Surrogate-model predictions for real and hypothetical materials:

KGeIO6 (P312) (at 300 K) was studied in ML-r²SCAN, where its κL (isotopically pure) equals 7.4 W/m-K. A N substitutional on Se in CsAs2Se3 (Pnma) (at the defect's most favorable μ limit) was studied in ML-r2SCAN+rVV10 with HSE06 band edges (remark: further charges may be stable), where its E_form (EF at midgap) equals 2.39 eV. an AlSc3O6(100) slab (Ia-3) was studied in ML-r²SCAN, where its E_vac − E_VBM equals 5.66 eV. Within ML-HSE, Al4PbZnSe8 (P-4) is found to have an ε_inf of 6.24. ZrLa2N3 (Immm) was studied in ML-r²SCAN, where its elastic shear modulus equals 88 GPa. Within ML-r²SCAN, the Ba_Ru + Ru_Ba antisite pair in RuBa4O6 (R-3c) (charge: 0) is found to have a site-exchange energy for two neighboring atoms of 3.89 eV. Au3Al14Zr12Ba (P4mm) was studied in ML-r²SCAN, where its elastic shear modulus equals 55 GPa. CaNi2Fe(VO4)3 (Imma) was studied in ML-r2SCAN+U and PBEsol+U, where its static k value equals 15.0. Within ML-r2SCAN with HSE06 band edges, an O interstitial in V2TiO7 (Pa-3) (at the defect's most favorable μ limit) (remark: further charges may be stable) is found to have an E_form (EF at midgap) of 2.09 eV. Within ML-r2SCAN+rVV10 with HSE06 band edges, Pmn21 Cu2ZnSiS4(110) on P-3m1 CaMg2N2(0001) is found to have a VBO (Cu2ZnSiS4 − CaMg2N2) of -0.55 eV. Within ML-r²SCAN, Ni2FeGd (Cm) is found to have a free-carrier plasma frequency of 2.74 eV. Within ML-r²SCAN, crystalline Hf3Au on amorphous ZrO2 with 4.5 O/nm² between them (remark: a learned potential made the glass) is found to have a W_sep (unrelaxed) of 4.17 J/m^2. CoSn(10-10) on an YTaO4(001) substrate was studied in ML-r2SCAN+rVV10 (remark: this method failed a lab check), where its W_sep equals 1.01 J/m^2. Within ML-r²SCAN, ScNaS2 (R-3m) is found to have a Tr(κL)/3 of the isotopically pure material at room temperature (BTE, r2SCAN functional) of 5.8 W/m-K. ZrTa2Ga (Cmcm) was studied in ML-r²SCAN, where its free-carrier plasma frequency equals 4.17 eV. Cd3Ga2O6 (I4/mmm) was studied in ML-r²SCAN, where its static k value equals 19.1.